ML estimates for real and hypothetical materials.

Task: estimate the ML-hybrid DFT (HSE06) result for an aluminum-for-zirconium substitution in La$_{2}$Zr$_{2}$O$_{7}$ [C2/m] (remark: further charges may be stable).
Answer: trap level E$_{t}$ − E$_{v}$ (0/-1) 1.08 eV